{"compound": "amorphous As62S38", "method": "ML-r²SCAN+rVV10", "remark": "a learned potential made the glass", "energy of formation ΔEf [eV atom⁻¹]": 0.0}
{"compound": "amorphous P33S67", "method": "ML-r²SCAN+rVV10", "remark": "a learned potential made the glass", "energy of formation ΔEf [eV atom⁻¹]": -0.1}
{"compound": "glassy HfO2–Ta2O5–La2O3 (87.6 mol% HfO2, 9 mol% Ta2O5, 3.4 mol% La2O3)", "method": "ML-r²SCAN+rVV10", "remark": "a learned potential made the glass", "energy of formation ΔEf [eV atom⁻¹]": -3.6}
{"compound": "amorphous Ca58C42 oxide", "method": "ML-r²SCAN+rVV10", "remark": "a learned potential made the glass", "energy of formation ΔEf [eV atom⁻¹]": -2.9}
{"compound": "glassy Hf0.57Al0.23Zr0.13La0.07O0.31N1.03", "method": "ML-r²SCAN+rVV10", "remark": "a learned potential made the glass", "energy of formation ΔEf [eV atom⁻¹]": -2.1}
{"compound": "glassy (TiO2)0.511(HfO2)0.352(Ta2O5)0.136", "method": "ML-r²SCAN+rVV10", "remark": "a learned potential made the glass", "energy of formation ΔEf [eV atom⁻¹]": -3.4}
{"compound": "glassy Ta31Ga11Te58 (at.%)", "method": "ML-r²SCAN+rVV10", "remark": "a learned potential made the glass", "energy of formation ΔEf [eV atom⁻¹]": -0.3}
{"compound": "amorphous B58Ti25Sn17 oxide", "method": "ML-r²SCAN+rVV10", "remark": "a learned potential made the glass", "energy of formation ΔEf [eV atom⁻¹]": -2.6}
{"compound": "a-Mo61Co8Si4B27 (at.%)", "method": "ML-DFT-r2SCAN", "remark": "a learned potential made the glass", "energy of formation ΔEf [eV atom⁻¹]": 0.0}
{"compound": "glassy (ZnO)0.726(B2O3)0.274", "method": "ML-r²SCAN+rVV10", "remark": "a learned potential made the glass", "energy of formation ΔEf [eV atom⁻¹]": -2.1}
{"compound": "glassy (ZrO2)0.393(Y2O3)0.156(TiO2)0.231(HfO2)0.22", "method": "ML-r²SCAN+rVV10", "remark": "a learned potential made the glass", "energy of formation ΔEf [eV atom⁻¹]": -3.7}
{"compound": "glassy Hf0.6Si0.33Sr0.07O0.53N0.94", "method": "ML-r²SCAN+rVV10", "remark": "a learned potential made the glass", "energy of formation ΔEf [eV atom⁻¹]": -2.2}
{"compound": "amorphous Zn29In13Se58", "method": "ML-r²SCAN+rVV10", "remark": "a learned potential made the glass", "energy of formation ΔEf [eV atom⁻¹]": -0.6}
{"compound": "glassy B0.75La0.16Y0.09O0.7N0.53", "method": "ML-r²SCAN+rVV10", "remark": "a learned potential made the glass", "energy of formation ΔEf [eV atom⁻¹]": -2.1}
{"compound": "amorphous Si73B9Fe18", "method": "ML-DFT-r2SCAN", "remark": "a learned potential made the glass", "energy of formation ΔEf [eV atom⁻¹]": 0.2}
{"compound": "amorphous Zn44W26Ge25Sn5 oxide", "method": "ML-r²SCAN+rVV10", "remark": "a learned potential made the glass", "energy of formation ΔEf [eV atom⁻¹]": -1.9}
{"compound": "glassy (PbO)0.675(La2O3)0.325", "method": "ML-r²SCAN+rVV10", "remark": "a learned potential made the glass", "energy of formation ΔEf [eV atom⁻¹]": -2.4}
{"compound": "glassy (Ta2O5)0.6(HfO2)0.4", "method": "ML-r²SCAN+rVV10", "remark": "a learned potential made the glass", "energy of formation ΔEf [eV atom⁻¹]": -3.2}
{"compound": "a-Mo59Al3B38 (at.%)", "method": "ML-DFT-r2SCAN", "remark": "a learned potential made the glass", "energy of formation ΔEf [eV atom⁻¹]": -0.1}
{"compound": "glassy Al0.68Zr0.32O1.13N0.36", "method": "ML-r²SCAN+rVV10", "remark": "a learned potential made the glass", "energy of formation ΔEf [eV atom⁻¹]": -2.9}
{"compound": "amorphous Hf69Ga22Al9 oxide", "method": "ML-r²SCAN+rVV10", "remark": "a learned potential made the glass", "energy of formation ΔEf [eV atom⁻¹]": -3.4}
{"compound": "glassy (B2O3)0.621(ZnO)0.276(Al2O3)0.103", "method": "ML-r²SCAN+rVV10", "remark": "a learned potential made the glass", "energy of formation ΔEf [eV atom⁻¹]": -2.5}
{"compound": "glassy Zr13C75H12 (at.%, 2.290 g/cm3)", "method": "ML-r²SCAN+rVV10", "remark": "a learned potential made the glass", "energy of formation ΔEf [eV atom⁻¹]": 0.2}
{"compound": "glassy (Ga2O3)0.37(In2O3)0.205(CaO)0.283(SnO2)0.142", "method": "ML-r²SCAN+rVV10", "remark": "a learned potential made the glass", "energy of formation ΔEf [eV atom⁻¹]": -2.1}
{"compound": "glassy In2O3–Ga2O3–SiO2 (72.9 mol% In2O3, 14 mol% Ga2O3, 13.1 mol% SiO2)", "method": "ML-r²SCAN+rVV10", "remark": "a learned potential made the glass", "energy of formation ΔEf [eV atom⁻¹]": -1.9}
{"compound": "glassy (La2O3)0.538(HfO2)0.462", "method": "ML-r²SCAN+rVV10", "remark": "a learned potential made the glass", "energy of formation ΔEf [eV atom⁻¹]": -3.7}
{"compound": "a-Ni55Co15P30 (at.%)", "method": "ML-DFT-r2SCAN", "remark": "a learned potential made the glass", "energy of formation ΔEf [eV atom⁻¹]": -0.3}
{"compound": "glassy Ta0.66Al0.3B0.04O1.06N0.73", "method": "ML-r²SCAN+rVV10", "remark": "a learned potential made the glass", "energy of formation ΔEf [eV atom⁻¹]": -2.3}
{"compound": "glassy SiO2–HfO2–ZrO2 (45 mol% SiO2, 31 mol% HfO2, 24 mol% ZrO2)", "method": "ML-r²SCAN+rVV10", "remark": "a learned potential made the glass", "energy of formation ΔEf [eV atom⁻¹]": -3.3}
{"compound": "amorphous Si75N25 at 2.413 g/cm³", "method": "ML-r²SCAN+rVV10", "remark": "a learned potential made the glass", "energy of formation ΔEf [eV atom⁻¹]": -0.2}
{"compound": "glassy (SnO2)0.561(Ta2O5)0.281(Al2O3)0.158", "method": "ML-r²SCAN+rVV10", "remark": "a learned potential made the glass", "energy of formation ΔEf [eV atom⁻¹]": -2.6}
{"compound": "glassy (Ga2O3)0.418(SnO2)0.369(ZrO2)0.113(ZnO)0.099", "method": "ML-r²SCAN+rVV10", "remark": "a learned potential made the glass", "energy of formation ΔEf [eV atom⁻¹]": -2.0}